NbCuAl (P-6m2, No. 187)
functional: ML-r²SCAN
predicted band gap: 0.0 eV

crystalline Fe gate on a-ZrO2
functional: ML-r²SCAN
remark: a learned potential made the glass; this method failed a lab check
effective work function of the metal on the dielectric: 4.3 eV